| Formula | Method | n-SBH [eV] |
|---|---|---|
| SiO2 (111) (α-cristobalite type) with a Na (110) overlayer | ML-r2SCAN+rVV10 with HSE06 band edges | 2.76 |
| wurtzite-type GaN (11−20) with a V (110) overlayer | ML-r2SCAN+rVV10 with HSE06 band edges | 0.85 |
| V(110) on LiYF4(112) (scheelite structure) | ML-r2SCAN+rVV10 with HSE06 band edges | 3.50 |
| zircon-type YPO4 (100) with an Au (111) overlayer | ML-r2SCAN+rVV10 with HSE06 band edges | 4.29 |
| rhombohedral perovskite-type LaAlO3 (10−14) with a Pt (001) overlayer | ML-r2SCAN+rVV10 with HSE06 band edges | 2.37 |
| Sr-terminated orthorhombic perovskite-type SrHfO3 (010) with a Pd (111) overlayer | ML-r2SCAN+rVV10 with HSE06 band edges | 3.20 |
| CuAu(101) on LaScO3(001) (orthorhombic perovskite structure) | ML-r2SCAN+rVV10 with HSE06 band edges | 2.85 |
| Tl(0001) on CaZrO3(001) (orthorhombic perovskite structure) | ML-r2SCAN+rVV10 with HSE06 band edges | 1.81 |
| SiO2 (001) (α-cristobalite type) with an Ag (001) overlayer | ML-r2SCAN+rVV10 with HSE06 band edges | 3.43 |
| Pt3Sn(111) on Li2O(111) (antifluorite structure) | ML-r2SCAN+rVV10 with HSE06 band edges | 5.10 |
| thortveitite-type Sc2Si2O7 (110) with a CuAu (101) overlayer | ML-r2SCAN+rVV10 with HSE06 band edges | 2.22 |
| rock salt-type BaO (001) with a Ru (0001) overlayer | ML-r2SCAN+rVV10 with HSE06 band edges | 1.53 |
| Sn-terminated orthorhombic perovskite-type CaSnO3 (010) with an Al (111) overlayer | ML-r2SCAN+rVV10 with HSE06 band edges | 0.64 |
| Al2O3 (11−20) (corundum type) with a Cu3Au (111) overlayer | ML-r2SCAN+rVV10 with HSE06 band edges | 3.39 |
| Si-terminated X1 oxyorthosilicate-type La2SiO5 (010) with a Cd (0001) overlayer | ML-r2SCAN+rVV10 with HSE06 band edges | 2.10 |
| Si-terminated X1 oxyorthosilicate-type La2SiO5 (010) with a Cr (110) overlayer | ML-r2SCAN+rVV10 with HSE06 band edges | 1.84 |